Estimates from a network trained on simulations for materials that may not exist (not calculations)

compound	symmetry	system	functional	E_form [eV]
BaAlTaO5	C2/c	neutral O vacancy, O-rich	ML-r²SCAN	6.56